## SnH3SBr3 (Pmc21, orthorhombic)
ML-HSE results
predicted band gap: 1.94 eV

## HgSe (mercury selenide) (P3221, trigonal)
ML-r²SCAN+rVV10 results
mean linear thermal expansion at 300 K: 19.4 ppm/K

## Li2Y2O(BO3)2 (P21212, orthorhombic)
ML-r²SCAN results
predicted band gap: 5.33 eV

## Sr4Bi3Br (Cm, monoclinic)
ML-r²SCAN+rVV10 results
shear modulus: 15.6 GPa

## C8H6O5Zn (P21/c, monoclinic)
ML-r²SCAN+rVV10 results
hole mass: 5.6 m_e

## melt-quenched amorphous Zr23.6Nb8.3O68.1
ML-r²SCAN+rVV10 results
remark: a learned potential made the glass
density: 5.32 g/cm³

## crystalline AgPt deposited on a-HfO2, with 7 O/nm² at the interface
ML-r²SCAN results
remark: a learned potential made the glass; this method failed a lab check
effective work function: 6.38 eV

## Mg2Ge (P4/nmm)
ML-r²SCAN results
formation energy: -0.24 eV/atom

## Er3HfFe2Au6 (P6/mmm, hexagonal), Vac_Fe^{0}, Fe-rich
ML-r²SCAN results
formation energy: 0.34 eV

## BaMgSn2Se4 (P2/m, monoclinic), Vac_Mg
ML-r²SCAN+rVV10 with HSE06 band edges results
remark: further charges may be stable
transition level above valence band (0/-1): 0.00 eV

## melt-quenched amorphous Si27.5Sr14.2O36.8N21.6
an ML model of a learned potential results
density: 3.38 g/cm³

## Rb6Sr3Sb2P2S16 (Cmc21, orthorhombic)
ML-r²SCAN results
static dielectric constant: 8.3

## BaSrLaBiPd (I4/mmm, tetragonal)
ML-r²SCAN results
predicted band gap: 0.00 eV

## interface of In0.1875Al0.6875Ga0.125N with AlN (substrate: GaN(10−10))
ML-HSE06 + SOC results
remark: this method failed a lab check
hole barrier from the first layer into the second: 0.32 eV

## YZrIn2 (P4/mmm, tetragonal)
ML-r²SCAN results
plasma frequency: 4.16 eV

## I-42d CuBSe2(101) on I-42d CuInSe2(103), fit 2
ML-r²SCAN+rVV10 with HSE06 band edges results
valence offset (film less substrate): 0.08 eV

## KBa3TaO6 (R-3c, rhombohedral)
ML-r²SCAN, quasi-harmonic to first order results
mean linear thermal expansion at 300 K by r2SCAN: 13.5 10⁻⁶/K

## interface of Mg0.25Cd0.75Se with Zn0.1875Cd0.8125S0.6875Se0.3125 (substrate: InP(001))
ML-HSE06 + SOC results
remark: this method failed a lab check
hole barrier from the first layer into the second: 0.22 eV

## amorphous Fe64La15Ta21
ML-r²SCAN results
remark: a learned potential made the glass
density: 9.35 g/cm³

## TaFe3Si2 (C2/m, monoclinic), (53-3) facet
ML-r²SCAN results
surface energy: 2.24 J/m2

## Re (10-10)/Lu2Ti2O7 (100) interface
ML-r²SCAN+rVV10 with HSE06 band edges results
remark: this method failed a lab check
electron barrier: 0.73 eV

## SrPuI6 (Pmma, orthorhombic)
ML-HSE results
electronic permittivity: 5.08

## melt-quenched amorphous P21.6Ca12.2O66.2
ML-r²SCAN with HSE06's shift results
remark: a learned potential made the glass; this method failed a lab check
predicted Tauc gap: 7.25 eV

## Na3ErSi3O8(OAg)2 (Pnma, orthorhombic)
ML-HSE results
remark: 4f levels left out
predicted band gap: 3.71 eV

## ZrTiO4 (zirconium titanate) (I41/a, tetragonal), Vac_Zr^{0}, Zr-rich
ML-r²SCAN results
formation energy: 16.00 eV

## interface of In0.0625Al0.9375As0.5625P0.4375 with AlSb0.0625P0.9375 (substrate: GaAs(001))
ML-HSE06 + SOC results
remark: this method failed a lab check
hole barrier from the first layer into the second: -0.02 eV

## fcc nickel, copper dissolved at low concentration
ML-r²SCAN results
heat of solution from its element: 0.18 eV

## Mo (110) coating on LaPO4 (001) (monazite type)
ML-r²SCAN+rVV10 with HSE06 band edges results
electron barrier: 2.83 eV

## Cr4P3 (C2/m, monoclinic), (10-1) facet
ML-r²SCAN results
work function: 4.67 eV

## K2ZrO2(O2) (Pbcn, orthorhombic)
ML-r²SCAN results
mean electron effective mass: 1.92 m_e

## TiNiGa deposited on Si (100)
ML-r²SCAN results
interface energy: 0.64 J/m²

## hexagonal CdS (11-20)/LaOBr (001) heterojunction
ML-r²SCAN+rVV10 with HSE06 band edges results
valence offset (film less substrate): 1.16 eV